Properties predicted by machine learning

We ran ML-DD-r²SCANH with spin-orbit coupling on CsBiHgTe3 [No. 63] and found that its estimated energy gap is 0.73 eV.
When HfCuSn [No. 186] is calculated with ML-r2SCAN, the bulk modulus K is 123 GPa.
We ran ML-r²SCAN+rVV10 on I4/mcm Ba3TiS5(001) on Fm-3m BaTe(100) (remark: this method failed a lab check) and found that its interface separation energy is 0.55 J/m².
We ran ML-r2SCAN on the (310) surface of Cu7Ag3 [C2/m] and found that its surface energy per unit area is 1.31 J/m².
We ran ML-r²SCAN+rVV10 on CuPdBrCl3 [No. 55] and found that its estimated energy gap is 0.69 eV.
When AgPbSbO3 [No. 156] is calculated with ML-r²SCANh, the ΔHf is -1.04 eV per atom.
We ran an ML model of a learned potential on amorphous As49Se41S10 and found that its mass per unit volume is 4.07 g/cm^3.
We ran ML-r²SCAN+rVV10 on Al(001) on C(0001) (graphite structure) (remark: this method failed a lab check) and found that its work of interfacial separation per unit area is 0.33 J/m².
When Ca6SiO8 [Fm-3m] (at 300 K) is calculated with ML-r2SCAN, the κL (isotopically pure) is 8.0 W/mK.
When the (10-1) surface of TaCu3H6C10O13 [P21/m] (from the bulk band edges) is calculated with ML-HSE06, the ionization potential (IP) is 6.74 eV.
When Zr9GaGe5Ir3 [No. 44] is calculated with ML-r2SCAN, the estimated energy gap is 0.00 eV.
When the W2Zr3Ge4 (10-1) surface [No. 14] is calculated with ML-r2SCAN, the fluorine adsorption energy calculated with the r²SCAN functional is -2.22 eV.
When BaMg2S3 [No. 71] is calculated with ML-r2SCAN, the static relative permittivity is 14.6.
We ran ML-r2SCAN on amorphous Zr65B30P5 (remark: a learned potential made the glass) and found that its density (d) is 6.09 g/cm^3.
When Fe52Cr25B17W6 glass is calculated with ML-r2SCAN (remark: a learned potential made the glass; the modulus is about 15% above a fully relaxed glass's), the Young's modulus is 161 GPa.
When B on Sc's site in Sc4B6O15 [R3] is calculated with ML-r²SCAN with HSE06 band edges (remark: further charges may be stable), the (+/0) defect level above the top of the valence band is 1.40 eV.